Cl_S in BaCu2GeS4 (P3_121) was studied in an ML model of the study of a defect (r2SCAN, against HSE06's band edges) (remark: further charges may be stable), where its defect's formation energy in mid-gap, under the growth that favours it equals 1.42 eV.